Machine-learning estimates, not calculations

surrogate hybrid DFT (HSE06) run on C in Fd-3m, In at a substitutional site paired with S at a substitutional site (In(C)–S(C)) finished: complex binding energy (energy cost of separating the pair) for In(C) (q = -1) + S(C) (q = +2) ⇌ (In(C)-S(C)) (q = +1) = 2.82 eV
ML-estimated hybrid DFT (HSE06) run on 2H-MoS2 in P63/mmc, Ge on Mo's site next to Re on Mo's site finished: complex binding energy (energy cost of separating the pair) for neutral pair from neutral constituents = 1.1 eV
ML-hybrid DFT (HSE06) run on bixbyite In₂O₃, C-on-O substitution paired with a Li-on-In substitution (C(O)–Li(In)) finished: complex binding energy (energy cost of separating the pair) for neutral pair from neutral constituents = 6.42 eV
surrogate hybrid DFT (HSE06) run on cuprite Cu₂O, Hf-on-Cu substitution paired with H at an interstitial site (Hf(Cu)–Hᵢ) finished: complex binding energy (energy cost of separating the pair) for Hf(Cu) (q = +1) + Hᵢ (q = 0) ⇌ (Hf(Cu)-Hᵢ) (q = +1) = 0.27 eV
ML-estimated hybrid DFT (HSE06) run on GaAs, Cu-on-Ga substitution paired with a Na-on-Ga substitution (Cu(Ga)–Na(Ga)) (remark: shallow levels aren't counted) finished: ε(4-/3-) − E_v = 1.28 eV
ML-hybrid DFT (HSE06) run on AlN in P63mc, Cr migration by the interstitial mechanism, wurtzite, charge +2 finished: migration barrier = 2.33 eV
surrogate hybrid DFT (HSE06) run on Y₂O₃ in Ia-3, N interstitial migration, bixbyite, q = +1 finished: migration barrier = 2.06 eV
surrogate DFT (r2SCAN) run on SiC in F-43m, V(C)-mediated Li(C) diffusion, 3C, q = +1 finished: migration barrier = 4.53 eV
ML-predicted hybrid DFT (HSE06) run on zinc-blende InP in F-43m, Ga on P's site next to Mg on In's site (remark: shallow levels aren't counted) finished: E_c − ε(2-/-) = 0.06 eV
ML-estimated hybrid DFT (HSE06) run on InGaZnO4 in P2/m, Na on In's site next to Sb on In's site, an ordered alloy finished: complex binding energy (energy cost of separating the pair) for Na(In) (q = -1) + Sb(In) (q = +2) ⇌ (Na(In)-Sb(In)) (q = +1) = 0.98 eV
estimated hybrid DFT (HSE06) run on β-Si₃N₄ in P6₃/m, Ge-on-Si substitution paired with a Zr-on-Si substitution (Ge(Si)–Zr(Si)) finished: complex binding energy (energy cost of separating the pair) for Ge(Si) (q = -2) + Zr(Si) (q = 0) ⇌ (Ge(Si)-Zr(Si)) (q = -2) = 0.65 eV
ML-hybrid DFT (HSE06) run on HfSiO₄ in I4₁/amd, Sc-on-Hf substitution paired with a Sr-on-Hf substitution (Sc(Hf)–Sr(Hf)) (remark: shallow levels aren't counted) finished: ε(3-/2-) − E_v = 1.62 eV